Ba2Pb3O8 (#2) was studied in ML-HSE06, where its predicted energy gap equals 2.22 eV.